Machine-learning estimates, not calculations

compound, symmetry, system, functional, result
Si (silicon), -, germanium–silver complex (Ge_Si–Ag_Si), ML-estimated DFT-HSE06, binding energy Eb (positive means attraction) for Ag_Si^× + Ge_Si^× ⇌ (Ag_Si–Ge_Si)^× 0.11 eV
beta-silicon nitride, -, chromium–aluminum complex (Cr_i–Al_Si), ML-estimated DFT-HSE06, binding energy Eb (positive means attraction) for Al_Si^× + Cr_i^•• ⇌ (Al_Si–Cr_i)^•• 1.68 eV
monoclinic HfO2, P21/c, Al on Hf's site next to Hf on O's site, ML-predicted DFT-HSE06, binding energy Eb (positive means attraction) for Al_Hf′ + Hf_O′′ ⇌ (Al_Hf–Hf_O)′′′ 1.03 eV
2H-tungsten disulfide, P63/mmc, hydrogen–carbon complex (H_i–C_i), ML-DFT-HSE06, binding energy Eb (positive means attraction) for C_i^× + H_i^• ⇌ (C_i–H_i)^• 2.25 eV
4H-SiC, P63mc, Sn on Si's site next to interstitial O, surrogate DFT-HSE06, binding energy Eb (positive means attraction) for neutral pair from neutral constituents -0.11 eV
InP (indium phosphide), -, gallium–aluminum complex (Ga_P–Al_In), ML-estimated DFT-HSE06, binding energy Eb (positive means attraction) for Al_In^× + Ga_P′ ⇌ (Al_In–Ga_P)′ 0.11 eV
HfZrO4 (HZO), Pc, "titanium–indium complex (Ti_Zr–In_Hf), ordered alloy phase", estimated DFT-HSE06, binding energy Eb (positive means attraction) for In_Hf′ + Ti_Zr^× ⇌ (In_Hf–Ti_Zr)′ 0.14 eV
α-SnO, P4/nmm, Na on Sn's site next to Zn on Sn's site, estimated DFT-HSE06, binding energy Eb (positive means attraction) for Na_Sn′ + Zn_Sn^× ⇌ (Na_Sn–Zn_Sn)′ 0.16 eV
AlAs (aluminum arsenide), -, potassium–chlorine complex (K_i–Cl_i), surrogate DFT-HSE06, binding energy Eb (positive means attraction) for Cl_i′ + K_i^• ⇌ (Cl_i–K_i)^× 0.69 eV
alpha-Al2O3, R-3c, Sn on Al's site next to Ta on Al's site, ML-estimated DFT-HSE06, binding energy Eb (positive means attraction) for Sn_Al′ + Ta_Al′′ ⇌ (Sn_Al–Ta_Al)′′′ 0.72 eV
zinc-blende GaAs, F-43m, Al on Ga's site next to Mg on Ga's site, estimated DFT-HSE06, binding energy Eb (positive means attraction) for Al_Ga^× + Mg_Ga′ ⇌ (Al_Ga–Mg_Ga)′ -0.01 eV
cubic Y2O3, Ia-3, S on O's site next to Se on O's site, ML-predicted DFT-HSE06, binding energy Eb (positive means attraction) for S_O^•• + Se_O^•• ⇌ (S_O–Se_O)^•••• 0.75 eV